Machine-learning estimates, not calculations

* Pnma TiSi(001) on Pm-3n Nb3Te(111): ML-r²SCAN+rVV10 work of separation 3.66 J/m^2
* orthorhombic Ru5Si3 (110)/orthorhombic ZrGe (110): ML-r²SCAN+rVV10 work of separation 3.64 J/m^2
* cubic CsPbBr3 (110)/tetragonal MgTa2O6 (101): ML-r²SCAN+rVV10 work of separation 0.45 J/m^2
* orthorhombic Pd3S (001)/monoclinic NbAs2 (20-1): ML-r²SCAN+rVV10 work of separation 2.42 J/m^2
* hexagonal AlB2 (0001)/hexagonal Er (0001): ML-r²SCAN+rVV10 work of separation 4.39 J/m^2
* orthorhombic Mo2C (010)/tetragonal CdGeAs2 (110): ML-r²SCAN+rVV10 (remark: this method failed a lab check: work of separation) work of separation 2.47 J/m^2
* trigonal MgAl2C2 (10-11)/cubic GaP (110): ML-r²SCAN+rVV10 work of separation 0.78 J/m^2
* La (001) on a Nb2O5 (110) substrate: ML-r²SCAN+rVV10 (remark: this method failed a lab check: a work of adhesion's change between two substrates) work of separation 2.66 J/m^2
* P63/mmc Ta2GaC(0001) on Pmc21 InGaN2(010) [wurtzite (10-10)]: ML-r²SCAN+rVV10 (remark: this method failed a lab check: work of separation) work of separation 3.3 J/m^2
* cubic TaN (100)/rhombohedral IrF3 (01-12): ML-r²SCAN+rVV10 (remark: this method failed a lab check: work of separation) work of separation 2.57 J/m^2
* P63/mmc Ti3AlC2(0001) on Fm-3m PtIn2(111): ML-r²SCAN+rVV10 work of separation 2.87 J/m^2
* cubic SrCl2 (111)/rhombohedral Sb2Te3 (0001): ML-r²SCAN+rVV10 work of separation 0.19 J/m^2
* Ni (111) on a SrHfO3 (001) substrate: ML-r²SCAN+rVV10 (remark: this method failed a lab check: a work of adhesion's change between two substrates) work of separation 1.55 J/m^2
* P21/c As2Se3(010) on I-42m Cu2CdGeTe4(110): ML-r²SCAN+rVV10 work of separation 0.41 J/m^2
* orthorhombic CaCl2 (010)/tetragonal BaTiO3 (100): ML-r²SCAN+rVV10 work of separation 1.05 J/m^2
* cubic LaBi (100)/orthorhombic Pd7Se4 (100): ML-r²SCAN+rVV10 work of separation 1.79 J/m^2
* hexagonal Li3As (10-10)/rhombohedral KDyS2 (10-14): ML-r²SCAN+rVV10 work of separation 0.61 J/m^2
* orthorhombic YSi (010)/orthorhombic Cu3Al (100): ML-r²SCAN+rVV10 work of separation 2.21 J/m^2
* orthorhombic Cu2SnTe3 (101)/orthorhombic ZrGe2 (010): ML-r²SCAN+rVV10 work of separation 1.3 J/m^2
* monoclinic Zn2V2O7 (021)/orthorhombic InI (001): ML-r²SCAN+rVV10 work of separation 0.44 J/m^2
* tetragonal TiAlN2 (001) [rock salt (100)]/hexagonal Ti3Al (0001): ML-r²SCAN+rVV10 work of separation 3.03 J/m^2
* cubic YZn (110)/orthorhombic Sr3GeO (100): ML-r²SCAN+rVV10 (remark: this method failed a lab check: work of separation) work of separation 1.05 J/m^2
* rhombohedral Sb (01-15)/tetragonal TaRu (101): ML-r²SCAN+rVV10 work of separation 2.29 J/m^2
* Ce (111) on a Nb-terminated NbB2 (0001) substrate: ML-r²SCAN+rVV10 (remark: this method has passed no lab check, and failed one on pairs that react) work of separation 3.48 J/m^2